Crystal, Symmetry, System, Method, Result
ordered CaZn7Cd3.5Hg0.5O12, C2/c, -, ML-r²SCAN, ionic permittivity 9
AgDyS2, P43212, -, ML-r²SCAN shifted to the HSE06 gap, Abbe number 11
Np3Cu3Sb4, I-43d, -, ML-r²SCAN, largest clamped film e31f 0.4 C/m²
W3In2Ba6O18, R-3m, at 300 K, ML-r²SCAN, frequency below which heat is carried (50%) 52 cm-1